Estimates for ideal, clean interfaces

surrogate r²SCAN+rVV10 run on zinc gallate (110) deposited on silver selenate (011) finished: W_sep = 1.29 J/m²
surrogate r²SCAN+rVV10 run on tantalum carbide (100) deposited on YAG (100) (remark: this method failed a lab check: work of separation) finished: W_sep = 1.05 J/m²
surrogate r²SCAN+rVV10 run on Pm-3m PdCu3(100) on Pnma CuSbS2(001) (remark: this method failed a lab check: work of separation) finished: W_sep = 1.54 J/m²
surrogate r²SCAN+rVV10 run on F-43m TiNiSn(110) on Ima2 Sr2In2O5(100) finished: W_sep = 2.81 J/m²
surrogate r²SCAN+rVV10 run on LaRh (001) deposited on CaMg₂As₂ (0001) (remark: this method failed a lab check: work of separation) finished: W_sep = 1.48 J/m²
surrogate r²SCAN+rVV10 run on cadmium cyanamide (011̄2) deposited on potassium auride oxide (110) finished: W_sep = 0.43 J/m²
surrogate r²SCAN+rVV10 run on HgIn (011̄2) deposited on pentavanadium trisilicide (100) finished: W_sep = 2.57 J/m²
surrogate r²SCAN+rVV10 run on titanium trialuminide (112) deposited on sodium bismuthate (0001) (remark: this method failed a lab check: work of separation) finished: W_sep = 6.18 J/m²
surrogate r²SCAN+rVV10 run on hexagonal cobalt (101̄1) deposited on titanium nitride (100) finished: W_sep = 2.5 J/m²
surrogate r²SCAN+rVV10 run on I4/mmm TiH2(101) on Pm-3m MgPd(110) finished: W_sep = 1.93 J/m²
surrogate r²SCAN+rVV10 run on scandium monoselenide (100) deposited on CaMgC₂O₆ (101̄4) (remark: this method failed a lab check: work of separation) finished: W_sep = 0.71 J/m²
surrogate r²SCAN+rVV10 run on thortveitite-structured yttrium disilicate (111)/chromium (110) interface (remark: this method failed a lab check: a work of adhesion's change between two substrates) finished: W_sep = 1.58 J/m²
surrogate r²SCAN+rVV10 run on Sb₂Te (0001) deposited on lanthanum hexaboride (111) finished: W_sep = 0.6 J/m²
surrogate r²SCAN+rVV10 run on vanadium dihydride (110) deposited on YGe (111) finished: W_sep = 1.95 J/m²
surrogate r²SCAN+rVV10 run on diplatinum silicide (112) deposited on Pd₃Sn (100) finished: W_sep = 3.33 J/m²
surrogate r²SCAN+rVV10 run on Co(0001) on ZrSi(210) (FeB structure) (remark: this method has passed no lab check, and failed one on pairs that react) finished: W_sep = 3.61 J/m²
surrogate r²SCAN+rVV10 run on niobium (110) deposited on Ho₂O₂Se (011̄1) (remark: this method failed a lab check: work of separation) finished: W_sep = 2.08 J/m²
surrogate r²SCAN+rVV10 run on LaMg (110) deposited on magnesium stannide (110) (remark: this method failed a lab check: work of separation) finished: W_sep = 1.54 J/m²
surrogate r²SCAN+rVV10 run on Pm-3m ScRh3(111) on P-31m Ta2N(10-10) finished: W_sep = 4.45 J/m²
surrogate r²SCAN+rVV10 run on dimolybdenum boride (101) deposited on ErMg (111) finished: W_sep = 3.4 J/m²
surrogate r²SCAN+rVV10 run on P63/mmc Zr(10-11) on Pm-3m ScAl3(110) finished: W_sep = 3.37 J/m²
surrogate r²SCAN+rVV10 run on YbIn (110) deposited on Mo₃Ge (100) finished: W_sep = 2.67 J/m²
surrogate r²SCAN+rVV10 run on vanadium (111) deposited on ruthenium aluminide (110) finished: W_sep = 4.44 J/m²
surrogate r²SCAN+rVV10 run on MnPd (110) deposited on strontium cyanamide (011̄2) (remark: this method failed a lab check: work of separation) finished: W_sep = 0.78 J/m²
surrogate r²SCAN+rVV10 run on MnP-structured nickel monosilicide (210)/iridium (111) interface (remark: this method has passed no lab check, and failed one on pairs that react) finished: W_sep = 4.1 J/m²
surrogate r²SCAN+rVV10 run on vanadium (110) deposited on Cu₃Al (001) finished: W_sep = 3.82 J/m²
surrogate r²SCAN+rVV10 run on aluminum nitride (0001)B deposited on cuprous oxide (111) finished: W_sep = 2.46 J/m²
surrogate r²SCAN+rVV10 run on indium oxide (112̄0) (corundum type)/copper (111) interface (remark: this method failed a lab check: a work of adhesion's change between two substrates) finished: W_sep = 1.5 J/m²
surrogate r²SCAN+rVV10 run on P3121 IrGe4(0001) on Pm-3m NdZn(111) finished: W_sep = 2.8 J/m²
surrogate r²SCAN+rVV10 run on silver (111) deposited on NbRh₃ (100) finished: W_sep = 3.18 J/m²
surrogate r²SCAN+rVV10 run on PrHg (110) deposited on TiGa₃ (112) finished: W_sep = 2.06 J/m²
surrogate r²SCAN+rVV10 run on bismuth (0001) deposited on platinum (100) finished: W_sep = 2.54 J/m²